Rough figures, taken from calculations and perturbed at random

Task: estimate the approximate HSE06 result for Li on the Ga sublattice next to the Ca_Ga substitutional defect in wurtzite GaN (space group P63mc).
Answer: complex binding energy, Ca_Ga(-1) + Li_Ga(-1) → Ca_Ga–Li_Ga(-2) -0.26 eV

Task: estimate the approximate HSE06 result for the nearest-neighbour pair of N on the O sublattice and S occupying one O site in monoclinic HfO2 (remark: a level of N_O–S_O may be missing).
Answer: binding energy associated with N_O(-1) + S_O(+2) → N_O–S_O(+1) 1.72 eV

Q: What does approximate HSE06 give for interstitial hydrogen beside a germanium atom occupying a silicon site in diamond cubic Si?
A: The binding energy (positive if they attract) (Ge_Si(0) + H_i(+1) → Ge_Si–H_i(+1)) is -0.26 eV.

Q: What does approximate HSE06 give for interstitial O with P substituting for C as its nearest neighbour in 4H-SiC (space group P63mc)?
A: The binding energy when E_F lies at the conduction band's bottom is 0.73 eV.

Task: estimate the approximate HSE06 result for a vacant O site and substitutional Be on the Ga site on neighbouring sites in β-Ga2O3 (space group C2/m).
Answer: binding energy (positive if they attract) (between neutral defects) 1.78 eV

Task: estimate the approximate HSE06 result for a single Mg vacancy next to a vacancy on the O sublattice in MgO (space group Fm-3m).
Answer: binding energy, neutral complex from neutral partners 7.33 eV

Q: What does approximate HSE06 give for the F_O-H_i complex in α-Al2O3 (space group R-3c)?
A: The binding energy for all-neutral constituents is 3.88 eV.

Task: estimate the approximate HSE06 result for Cl occupying one Se site adjacent to one Cl atom in place of a host Se atom in bulk 2H-WSe2.
Answer: E_B (neutral) 0.76 eV

Q: What does approximate HSE06 give for the O interstitial next to substitutional Ge on the Zr site in m-ZrO2?
A: The binding energy (positive if they attract) (Ge_Zr(-2) + O_i(-2) → Ge_Zr–O_i(-4)) is -0.11 eV.

Q: What does approximate HSE06 give for the V_Te defect with the V_Te defect as its nearest neighbour in zinc-blende CdTe?
A: The binding energy (positive if they attract) (between neutral defects) is 0.55 eV.

Q: What does approximate HSE06 give for Ge at a La site paired with a La vacancy in hexagonal La2O3 (remark: Ge_La–v_La can rearrange into a lower defect)?
A: The pair binding energy (Ge_La(+1) + v_La(-3) → Ge_La–v_La(-2)) is 0.9 eV.

Task: estimate the approximate HSE06 result for a vacant N site next to a H interstitial in 2H-AlN (remark: the atom fills the vacancy).
Answer: pair binding energy for a Fermi level at mid-gap 1.27 eV